Surrogate-model predictions

According to surrogate DFT-HSE06, Hf_In-P_In in indium phosphide (remark: shallow levels aren't counted) has a (2+/+) double donor level above the valence band of 0.64 eV.

At the ML-DFT-r2SCAN level, interstitial hafnium diffusion in zinc-blende boron arsenide in F-43m (q=+1) shows a migration barrier of 2.98 eV.